Properties predicted by machine learning for possibly hypothetical materials.

compound, space group, theory, B_0 [GPa]
As2CaSn2, #166, ML-r²SCAN+rVV10, 49.1